Surrogate-model predictions

| crystal | space group | system | theory | remark | result |
|---|---|---|---|---|---|
| GaAs | - | interstitial vanadium diffusion, q=+1 | ML-predicted DFT-r2SCAN | - | migration barrier 0.9 eV |
| alpha-quartz SiO2 | P3221 | Re–F complex (Re_Si–F_i) | ML-predicted DFT-HSE06 | shallow levels aren't counted | charge-state transition level (0/-) referenced to the VBM 5.53 eV |
| 2H-WSe2 | P63/mmc | Mg–P complex (Mg_W–P_Se) | ML-estimated DFT-HSE06 | - | Eb for EF at the CBM (isolated defects minus complex) -1.24 eV |
| GaP | - | Hf–C complex (Hf_Ga–C_i) | estimated DFT-HSE06 | shallow levels aren't counted | charge-state transition level (0/-) referenced to the VBM 1.27 eV |
| corundum Al2O3 | - | vacancy-assisted diffusion of substitutional Zn on Al sites, q=-3 | ML-predicted DFT-HSE06 | - | migration barrier 2.38 eV |
| monoclinic HfO2 | - | Nb–Ti complex (Nb_Hf–Ti_Hf) | ML-DFT-HSE06 | shallow levels aren't counted | charge-state transition level (2-/3-) referenced to the VBM 5.49 eV |
| 4H-SiC | - | vacancy-assisted diffusion of substitutional K on C sites, q=-2 | surrogate DFT-r2SCAN | - | migration barrier 4.2 eV |
| ordered Hf0.5Zr0.5O2 | Pc | W–Y complex (W_Zr–Y_Hf), atomically ordered alloy | ML-estimated DFT-HSE06 | shallow levels aren't counted | charge-state transition level (4-/5-) referenced to the VBM 5.48 eV |
| garnet Y3Al5O12 | - | interstitial C diffusion, q=-2 | ML-estimated DFT-r2SCAN | - | migration barrier 1.53 eV |
| ZnTe | - | interstitial Mg diffusion, q=0 | ML-predicted DFT-r2SCAN | - | migration barrier 1.02 eV |
| Si | Fd-3m | Bi migration by the vacancy mechanism, diamond-cubic, on Si's site, paired with a vacancy of Si, charge -2 | ML-predicted DFT-r2SCAN | - | migration barrier 1.9 eV |
| MgO | - | Ti–Fe complex (Ti_Mg–Fe_i) | ML-DFT-HSE06 | - | Eb for Ti_Mg^2+ + Fe_i^+ ⇌ (Ti_Mg-Fe_i)^3+ (isolated defects minus complex) -0.82 eV |